Wherever a method is named below, the value is a machine-learned estimate of what it would give, not a calculation or measurement. Some random noise has been added.

Property: defect-pair binding energy (all species neutral, positive for attraction); system: an extra Ti atom between lattice sites with Br at a site normally held by N as its nearest neighbour in wurtzite GaN; ML-predicted HSE06 value: -0.60 eV.
In ML-predicted HSE06, the neutral binding energy (referenced to the two isolated neutral defects, positive if pairing is favoured) associated with one Br atom in place of a host O atom as a nearest neighbour of the Mo_i defect in Al2O3 (R-3c) is about -0.38 eV.
Density functional theory with ML-predicted HSE06 puts the binding energy (neutral pair relative to its separate neutral parts, positive if bound) for P substituting for O and interstitial Na in adjacent positions in the LaAlO3 lattice at 3.3 eV.
The ML-predicted HSE06 neutral binding energy (referenced to the two isolated neutral defects, positive if pairing is favoured) for the nearest-neighbour configuration of a single Bi atom replacing In and Sb substituting for In in zinc-blende InP is 0.1 eV.
Modelling Cr at a site normally held by In adjacent to the Al_i defect in InGaAs2 (P-4m2) with ML-predicted HSE06, one finds that the pair binding strength (energy by which the neutral pair lies below its separate neutral constituents) is 1.3 eV.
In ML-predicted HSE06, the defect-defect binding energy associated with Ru at an interstitial site and Zr on the Ti sublattice in adjacent positions in the anatase TiO2 lattice (remark: all defects neutral) is 0.3 eV.
System: an extra H atom between lattice sites with substitutional Br on the O site as its nearest neighbour in La2O3 (P-3m1); functional: ML-predicted HSE06; pairing energy (isolated neutral defects minus neutral pair, positive if bound): about 0.20 eV.
Modelling the 1NN complex of an added Mn atom on top of the layer with an extra Pd atom on the monolayer in monolayer MoSe2 with ML-predicted HSE06, one finds that the binding energy (separated minus paired, all defects neutral) is about 1.14 eV.
System: an extra C atom between lattice sites directly beside Mg occupying one Si site in SiC (F-43m); functional: ML-predicted HSE06; neutral-pair binding energy: 1.17 eV.
The predicted defect binding energy (pair and separate parts all uncharged, positive means bound) for Pd at a site normally held by Si immediately neighbouring S on the N sublattice in Si3N4 (P63/m), using ML-predicted HSE06, is about 5.77 eV.
Estimated binding energy (drop in energy from two distant neutral defects to one neutral pair) for one La atom in place of a host Al atom and B at an interstitial site on neighbouring sites in AlAs (F-43m) (ML-predicted HSE06): about 1.2 eV.
The ML-predicted HSE06 prediction for the binding energy (energy released when two neutral defects form a neutral pair) of a complex of Sr on the Ga sublattice and a single Bi atom replacing N at nearest-neighbour separation in wurtzite GaN is about 0.9 eV.
